Surrogate-model predictions

Within ML-estimated r²SCAN+rVV10, Pd (111) on a Ni2Ge (100) substrate is found to have an interface separation energy of 3.43 J/m^2.
Ba2ZrO4 (001) on a Ga2Te5 (121) substrate was studied in ML-estimated r²SCAN+rVV10, where its interface separation energy equals 0.64 J/m^2.
AlP (100) on a Cu2ZnGeTe4 (001) substrate was studied in ML-estimated r²SCAN+rVV10, where its interface separation energy equals 1.33 J/m^2.
Within ML-estimated r²SCAN+rVV10, Lu (0001) on a BeS (111)B substrate (remark: this method failed a lab check: work of separation) is found to have an interface separation energy of 2 J/m^2.
Within ML-estimated r²SCAN+rVV10, YSb (100) on a Ca4P2O (001) substrate (remark: this method failed a lab check: work of separation) is found to have an interface separation energy of 1.27 J/m^2.
trigonal La2O3 (0001) on a CaO (100) substrate was studied in ML-estimated r²SCAN+rVV10, where its interface separation energy equals 0.98 J/m^2.
Within ML-estimated r²SCAN+rVV10, Mg2NF (001) on a Ge (110) substrate is found to have an interface separation energy of 0.88 J/m^2.
Within ML-estimated r²SCAN+rVV10, Fe2B (001) on a ZrSiSe (001) substrate is found to have an interface separation energy of 1.57 J/m^2.
CrSBr (001) on a tetragonal HfO2 (101) substrate was studied in ML-estimated r²SCAN+rVV10, where its interface separation energy equals 0.24 J/m^2.
Within ML-estimated r²SCAN+rVV10, SrZn2P2 (10-11) on a NaCl (100) substrate is found to have an interface separation energy of 0.46 J/m^2.
C2/c BiVO4(010) on Pca21 HfO2(100) was studied in ML-estimated r²SCAN+rVV10, where its interface separation energy equals 2.32 J/m^2.
Within ML-estimated r²SCAN+rVV10, Pb (111) on a WO3 (001) (monoclinic tungsten trioxide structure) substrate (remark: this method failed a lab check: a work of adhesion's change between two substrates) is found to have a work of interfacial separation per unit area of 0.56 J/m^2.